Surrogate-model predictions

Compound & Functional & Work of interfacial separation [J/m2] \\
\hline
trigonal Ta$_2$N(10$\bar{1}$0) grown on tetragonal NbGa$_3$(112) & ML-predicted r2SCAN+rVV10 & 3.64 \\